Estimates from a network trained on simulations for known or invented materials (not calculations):

We ran ML-r²SCAN on the (110) surface of La3SbO7 (space group Cmcm) and found that its E_surf is 1.11 J m-2.
We ran ML-r2SCAN with HSE06 band edges on Rb(Ca) in Ca₅ZnO₆ (space group C2/m, #12) (in the growth limit that most favours this defect) (remark: further charges may be stable) and found that its formation energy with the Fermi level at midgap is 1.08 eV.
When Mg3InN3 (space group P21/c) is calculated with ML-r²SCAN, the shear modulus is 63 GPa.
We ran ML-r2SCAN+rVV10 on BL SnAsS₃ (remark: this method failed a lab check) and found that its W_sep is 0.294 J m-2.
We ran ML-r²SCAN on amorphous Ca91Y9 oxide (remark: a learned potential made the glass) and found that its ε_s is 14.1.
We ran ML-r²SCAN on a dilute Zn solute in In (space group Fm-3m) and found that its solution energy E_sol (elemental solute reference) is 0.40 eV.
We ran ML-r2SCAN+rVV10 on a Sc₄Zr(010) slab (space group Cmmm, #65) and found that its work function is 3.44 eV.
We ran ML-r2SCAN+D4 on Sc₄Te₃Se₃ (space group P6₃mc, #186) (temperature: 300) and found that its average lattice thermal conductivity κ_L at room temperature without isotope scattering (Boltzmann transport equation, r2SCAN) is 2.66 W m⁻¹ K⁻¹.
When Cl(O) in NVO₅ (space group P2₁/c, #14) (in the growth limit that most favours this defect) is calculated with ML-r2SCAN with HSE06 band edges (remark: further charges may be stable), the formation energy with the Fermi level at midgap is 1.70 eV.
We ran ML-r²SCAN on AgAs2O6 (space group C2/c) and found that its static relative permittivity is 9.8.
When magnesium tetraborate (space group Pmn2₁, #31) is calculated with ML-r²SCAN (remark: without LO-TO splitting), the top zone-centre optical mode is 1292 1/cm.
When a film of largely disordered La₃Ru on a-Al₂O₃ is calculated with ML-r²SCAN (remark: a learned potential made the glass), the ideal work of separation with unrelaxed surfaces is 3.56 J m-2.
When NiHfS₃ (space group P3̄1c, #163) is calculated with ML-r2SCAN+rVV10, the hole mass is 0.99 m₀.
We ran ML-HSE06 on PtRu₂O₆ (space group P1, #1) and found that its estimated band gap is 0.94 eV.
When V₃B₂ on a N-terminated diamond(110) substrate is calculated with ML-r2SCAN with HSE06 band edges (remark: this method failed a lab check), the n-type Schottky barrier height is 2.58 eV.
We ran ML-PBEsol on YIn3O3 (space group Pmmn) and found that its estimated band gap is 0.00 eV.
We ran ML-r2SCAN with HSE06 band edges on Li on Mg's site in Mg2V2O7 (space group P21/c) (remark: further charges may be stable) and found that its (-1/0) thermodynamic transition level above the valence band edge is 1.17 eV.
We ran ML-HSE06 on the (100) surface of Na2ZrGe2O7 (space group Pca21) (from the bulk band edges) and found that its ionisation energy is 7.67 eV.
We ran ML-r2SCAN+rVV10 on amorphous Sr65Ti35 oxynitride with 40% N (remark: a learned potential made the glass) and found that its E_form is -2.44 eV/atom.
When Pd₂B(110)/Te₄O₉(0001) is calculated with ML-r2SCAN+rVV10 with HSE06 band edges (remark: this method failed a lab check), the n-type Schottky barrier height is 0.56 eV.
We ran ML-r2SCAN+rVV10 on 1L-h-BN supported on thallium(0001) and found that its work of separation without relaxation is 0.28 J m-2.
We ran an ML model of the study of a defect (r2SCAN, against HSE06's band edges, with one trapped carrier's self-interaction removed) on Sb(Sn) in BaSn₄O₉ (space group P321, #150) (remark: further charges may be stable) and found that its E_f(defect) at E_F = (E_V + E_C)/2 for the most favorable chemical potentials is -1.38 eV.
We ran ML-r2SCAN+D4 on a Ca₄MgS₅(103) slab (space group I4/mmm, #139) and found that its ionisation energy is 5.01 eV.
When gallium on a 3C-SiC(110) substrate is calculated with ML-r²SCAN, the areal energy density of the interface is 1.89 J m-2.